Surrogate-model predictions for real and hypothetical materials

ML-r2SCAN meta-GGA run on La4Zn3Si (P4/mmm) finished: estimated band gap = 0.00 eV
ML-r2SCAN meta-GGA run on AgMnGaS3(51-2) slab (Cm, monoclinic) finished: surface energy = 0.49 J/m²
ML-r2SCAN+rVV10 run on PdCoO2 (01-15) on a B (01-12) substrate, fit 2 (remark: this method failed a lab check) finished: work of separation = 3.50 J/m²
ML-HSE06 on a learned potential's paths run on Sr2MnO4 (I4_1/acd, tetragonal), strontium interstitial migration, ion charge: 2, path: the easiest finished: migration barrier = 0.95 eV
ML-r2SCAN with HSE06 band edges run on VNi3 on an InGaP2 (001) substrate (remark: this method failed a lab check) finished: electron barrier = 0.84 eV
ML-r2SCAN+rVV10 with HSE06 band edges run on Re(0001) on Na2O(111) (antifluorite structure) finished: electron barrier = 2.60 eV
ML-r2SCAN+rVV10 run on In3SbTe3 (R3c, rhombohedral) finished: estimated band gap = 0.67 eV
ML-r2SCAN meta-GGA run on Hf2Rh4Pd2B (I4/mmm, tetragonal) finished: bulk modulus = 226 GPa
ML-r2SCAN meta-GGA run on C6H2K2N2O4 (Pnma) (remark: without LO-TO splitting) finished: highest zone-center phonon frequency = 3136 cm⁻¹
ML-r2SCAN meta-GGA run on amorphous Sc0.68Si0.32O1.66 (remark: a learned potential made the glass) finished: estimated gap with tail states = 4.25 eV
ML-r2SCAN meta-GGA run on Ag3BiPd2O6 (C2/m, monoclinic), neutral oxygen vacancy (VO), O-rich finished: formation energy = 1.65 eV
an ML model of a dielectric-dependent hybrid+SOC run on junction between LaAlO3 and NaSbO3 grown on SrTiO3(001) (remark: this method failed a lab check) finished: hole barrier from the first layer into the second = 0.75 eV
ML-r2SCAN+rVV10 run on As4Se2S3 (C2/c, monoclinic), paired As-on-Se and Se-on-As antisites, charge: 0 finished: energy to exchange two nearby atoms = 1.10 eV
ML-r2SCAN meta-GGA run on Al2FeSi3Pd3Pt3 (F-43m, cubic) finished: plasma frequency = 4.21 eV
ML-r2SCAN+rVV10 with HSE06 band edges run on MoS2 monolayer on a Re (0001) electrode (remark: this method failed a lab check) finished: electron barrier = 0.60 eV
ML-r2SCAN+rVV10 run on LaGa2 (0001) on a hexagonal BN (0001) substrate (remark: this method failed a lab check) finished: work of separation = 0.56 J/m²
ML-r2SCAN meta-GGA run on Sc3ZrCo3Pd4Ag4 (P6_3mc, hexagonal) finished: estimated band gap = 0.00 eV
ML-r2SCAN meta-GGA run on NaBON4H (P-1, triclinic) finished: electronic permittivity = 2.56
ML-r2SCAN meta-GGA run on Ir2MnGa (P4/mmm) finished: bulk modulus = 235 GPa
ML-r2SCAN+rVV10 run on Si4As3PS2 (R-3m) finished: mean electron effective mass = 0.38 electron masses
ML-r2SCAN+rVV10 run on WSSe monolayer (S side down) on a NbSe2 electrode finished: unrelaxed work of separation = 0.30 J/m²
ML-r2SCAN+rVV10 run on IrSbSe (P2_13, cubic) finished: bulk modulus = 151 GPa
ML-RPBE run on FeCoN(210) slab (Pnma, orthorhombic) finished: adsorption energy of C by RPBE = 2.26 eV
ML-r2SCAN with HSE06 band edges run on Hf2Pd on a 6H-SiC (0001) substrate (remark: this method failed a lab check) finished: electron barrier = 0.84 eV
ML-r2SCAN+rVV10 run on amorphous Ge0.27Sb0.2Se0.53 (remark: a learned potential made the glass) finished: Young's modulus = 23.2 GPa
ML-r2SCAN meta-GGA run on amorphous silicon aluminum yttrium oxynitride (Al/(Si+Al+Y) = 0.2, Y/(Si+Al+Y) = 0.07, N/(N+O) = 0.17) (remark: a learned potential made the glass) finished: estimated gap with tail states = 3.88 eV
ML-r2SCAN on a learned potential's paths run on CaMgC3 (P2_1/m, monoclinic), migration of the carbon vacancy, path: the easiest finished: migration barrier = 1.59 eV
ML-HSE06 hybrid DFT run on ZnMgMo2O8 (P2, monoclinic) finished: static dielectric constant = 16.0
ML-r2SCAN meta-GGA run on Sc2VFe (Imm2) finished: shear modulus = 44.1 GPa
ML-r2SCAN+D3 run on amorphous As21Ge21Te54Se4 (remark: a learned potential made the glass) finished: formation energy = 0.07 eV/atom
ML-HSE06 hybrid DFT run on MgTiIrAl (F-43m, cubic), nickel substitutional on aluminum (NiAl) (remark: further charges may be stable) finished: transition level above valence band (0/-1) = 0.09 eV
ML-r2SCAN meta-GGA run on Mn2Fe2PdRhO12(10-10) slab (P-31m, trigonal) finished: work function = 6.49 eV